Surrogate-model predictions for real and hypothetical materials

Rh deposited on CdTe(110) was studied in ML-r²SCAN, where its interface energy equals 1.0 J/m².
MgEr deposited on Si(110), with H segregated at the interface was studied in ML-r²SCAN, where its interface energy equals -0.7 J/m².
YZn12 on 3C-SiC(001) was studied in ML-r²SCAN, where its interface energy equals 2.0 J/m².
IrGe on α-Ga2O3(0001) was studied in ML-r²SCAN, where its interface energy equals 1.5 J/m².
CoGa deposited on BeTe(110) was studied in ML-r²SCAN, where its interface energy equals 1.0 J/m².
Cr on 4H-SiC(0001) was studied in ML-r²SCAN, where its interface energy equals 2.3 J/m².
Within ML-r²SCAN, Ta$_{2}$Ni deposited on AlGaAs$_{2}$(001) is found to have an interface energy of 0.9 J/m².
HfOs deposited on GaN(000$\bar{1}$) was studied in ML-r²SCAN, where its interface energy equals 1.8 J/m².
HfSi deposited on N-terminated diamond(110) was studied in ML-r²SCAN, where its interface energy equals 4.6 J/m².
Within ML-r²SCAN, CaAu$_{5}$ deposited on GaN(0001) is found to have an interface energy of 0.8 J/m².
NbB deposited on β-Ga$_{2}$O$_{3}$($\bar{2}$01) was studied in ML-r²SCAN, where its interface energy equals 0.4 J/m².
ZrCr$_{2}$ deposited on InAs(100) was studied in ML-r²SCAN, where its interface energy equals -0.1 J/m².